Surrogate-model predictions (not simulated directly).

C$_3$Ca$_3$Cl$_2$ [Cmcm] / ML-HSE06 hybrid DFT / predicted band gap 1.9 eV
CdMgTe$_8$Y$_4$ [Fd-3m] / ML-QSGW / predicted band gap 1.6 eV
Ir$_5$MgO$_8$ [Pmn2$_1$] / ML-HSE06 hybrid DFT / predicted band gap 0.0 eV
PS$_2$V$_2$ [I-43m] / ML-HSE06 hybrid DFT / predicted band gap 0.1 eV
GaSeSi [P6$_3$mc] / ML-GW (G0W0@HSE06) / predicted band gap 2.1 eV
Ca2MgWN4 [Pmmn] / ML-HSE06 hybrid DFT / predicted band gap 3.2 eV
La$_2$O$_{11}$Ti$_4$ [C2/c] / ML-HSE06 hybrid DFT / predicted band gap 4.9 eV
F$_7$GaHf [P-3m1] / ML-HSE06 hybrid DFT / predicted band gap 8.9 eV
Ba$_6$Hf$_4$IrO$_{36}$Ta$_7$Tl$_6$ [P3m1] / ML-HSE06 hybrid DFT / predicted band gap 2.7 eV
MgSe$_4$Sn$_2$ [C2] / ML-HSE06 hybrid DFT / predicted band gap 1.1 eV
BaCaS$_2$O$_8$ [P4$_2$] / ML-HSE06 hybrid DFT / predicted band gap 7.8 eV
Li2SeCl6 [R-3] / ML-DD-r²SCANH with spin-orbit coupling / predicted band gap 4.6 eV
BeRuO3 [C2221] / ML-HSE06 hybrid DFT / predicted band gap 1.4 eV
Gd$_2$InLuO$_{10}$Si$_2$ [P-1] / ML-HSE06 hybrid DFT / predicted band gap 5.5 eV
O$_{24}$P$_6$V$_5$Zn [P1] / ML-HSE06 hybrid DFT / predicted band gap 1.0 eV
Cl$_6$KLiNp [P-31c] / an ML model of an optimally tuned hybrid with spin-orbit coupling / predicted band gap 5.3 eV
FeNi$_2$O$_6$Rh [R3] / ML-HSE06 hybrid DFT / predicted band gap 0.1 eV
AuInTe$_2$ [P4$_2$/m] / ML-HSE06 hybrid DFT / predicted band gap 2.3 eV
ZnPdO3 [P4/nnc] / ML-HSE06 hybrid DFT / predicted band gap 2.1 eV
BaCa4Se5 [R-3m] / ML-GW (G0W0@r²SCAN) / predicted band gap 3.6 eV
Ag2HgI4 [P2/m] / ML-HSE06+D3 / predicted band gap 2.0 eV
As$_4$Cu$_2$Na$_2$Pu [C2/m] / ML-HSE06 hybrid DFT / predicted band gap 0.0 eV
PtPa2O6 [P-3m1] / ML-HSE06 hybrid DFT / predicted band gap 2.4 eV
BaSrCdAs2 [Cmc21] / ML-HSE06 hybrid DFT / predicted band gap 1.2 eV
Cs$_3$NdS$_3$ [P2$_1$/m] / ML-HSE06 hybrid DFT (remark: 4f levels left out) / predicted band gap 3.1 eV
F$_{10}$PbSi$_2$ [I-4] / ML-HSE06 hybrid DFT / predicted band gap 8.0 eV
Al$_2$Cd$_5$Na$_2$STe$_8$ [P3m1] / ML-HSE06 hybrid DFT / predicted band gap 1.4 eV
AuIn$_5$S$_4$Se$_4$ [P-42m] / ML-HSE06 hybrid DFT / predicted band gap 1.0 eV
Eu$_2$F$_8$Rb [C2/m] / ML-HSE06 hybrid DFT / predicted band gap 0.0 eV
KTaTi2C2N7 [P-3] / ML-HSE06 hybrid DFT / predicted band gap 0.0 eV
Rb5Li5Se2S3 [P4/nmm] / ML-HSE06 hybrid DFT / predicted band gap 3.3 eV
Ir$_2$Ni$_3$Sc$_3$Si$_2$Zn$_3$ [P-3m1] / ML-HSE06 hybrid DFT / predicted band gap 0.0 eV